Calculated results with some random noise added

Q: What does approximate DFT (r2SCAN) give for Na diffusing interstitially in ZnO (1+ charge state)?
A: The ΔEm for migration in the (0 0 1) plane is 1.43 eV.

Task: estimate the approximate hybrid DFT (HSE06) result for an O–B defect pair (O_{i}–B_{Si}) in 4H-SiC (remark: B_Si–O_i can rearrange into a lower defect).
Answer: Eb for B_{Si}^- + O_{i}^+ → (B_{Si}–O_{i})^0 (positive if bound) 1.81 eV

Task: estimate the approximate hybrid DFT (HSE06) result for Sr on Hf's site next to W on Hf's site in HfZrO4 (Pc) (an ordered alloy).
Answer: Eb for Sr_{Hf}^2- + W_{Hf}^- → (Sr_{Hf}–W_{Hf})^3- (positive if bound) -0.05 eV

Q: What does approximate DFT (r2SCAN) give for As diffusing interstitially in α-quartz SiO2 (1- charge state)?
A: The [0 0 1] migration barrier is 0.61 eV.

Q: What does approximate hybrid DFT (HSE06) give for a Zn–Mo defect pair (Zn_{In}–Mo_{In}) in bixbyite In2O3 (No. 206)?
A: The double donor level (2+/+) below Ec is 0.87 eV.

Task: estimate the approximate hybrid DFT (HSE06) result for vacancy-mediated Ga diffusion on the C sublattice in diamond-cubic C (2- charge state, unpaired electrons: 1) (remark: r2SCAN's barrier changed by -0.39 eV from the smaller supercell to the larger, so it may not be converged in the cell's size).
Answer: migration barrier for 3D diffusion 8.07 eV

Q: What does approximate hybrid DFT (HSE06) give for a Si–Al defect pair (Si_{Hf}–Al_{Si}) in HfSiO4 (No. 141) (remark: Al_Si–Si_Hf can rearrange into a lower defect; the host may rearrange around Al_Si–Si_Hf(+2); the host may rearrange around Si_Hf(+2))?
A: The Eb for Al_{Si}^0 + Si_{Hf}^2+ → (Al_{Si}–Si_{Hf})^2+ (positive if bound) is 0.41 eV.

Q: What does approximate hybrid DFT (HSE06) give for an O–Zr defect pair (O_{i}–Zr_{Hf}) in monoclinic HfO2?
A: The Eb for Zr_{Hf}^0 + O_{i}^2+ → (Zr_{Hf}–O_{i})^2+ (positive if bound) is -0.06 eV.

Q: What does approximate hybrid DFT (HSE06) give for a vacancy–Ga defect pair (Va_{Sn}–Ga_{Sn}) in romarchite (SnO)?
A: The Eb for Ga_{Sn}^+ + Va_{Sn}^2- → (Ga_{Sn}–Va_{Sn})^- (positive if bound) is 1.01 eV.

Q: What does approximate hybrid DFT (HSE06) give for Ag diffusing interstitially in CdTe (1+ charge state)?
A: The migration barrier for 3D diffusion is 0.17 eV.

Q: What does approximate hybrid DFT (HSE06) give for a Ge–Ge defect pair (Ge_{Al}–Ge_{Al}) in α-Al2O3 (remark: some electrons of Ge_Al–Ge_Al(-4) may be the host's own)?
A: The transition level (2-/4-) above Ev is 7.54 eV.

Q: What does approximate hybrid DFT (HSE06) give for S diffusing interstitially in rutile GeO2 (2+ charge state)?
A: The [1 1 0] migration barrier is 2.54 eV.

Task: estimate the approximate hybrid DFT (HSE06) result for Ti migration by the interstitial mechanism in ZrSiO4 (I41/amd) (zircon-type, charge +4) (remark: In r2SCAN a form with the displaced host atom further from the guest, or the host further rearranged, lies up to 0.6 eV below the lowest compact form).
Answer: [0 0 1] migration barrier 0.45 eV

Task: estimate the approximate hybrid DFT (HSE06) result for a Ca–Be defect pair (Ca_{Ga}–Be_{Ga}) in GaN.
Answer: acceptor level (0/-) above Ev 0.9 eV

Task: estimate the approximate hybrid DFT (HSE06) result for a Zn–Mg defect pair (Zn_{Cu}–Mg_{Cu}) in cuprite Cu2O (remark: the host may rearrange around Mg_Cu–Zn_Cu(0); the host may rearrange around Mg_Cu(-1)).
Answer: Eb for EF at the CBM (positive if bound) 0.85 eV

Task: estimate the approximate hybrid DFT (HSE06) result for a vacancy of O next to interstitial H in hexagonal La2O3 (P-3m1) (remark: the atom fills the vacancy).
Answer: transition level (+/2-) above Ev 4.59 eV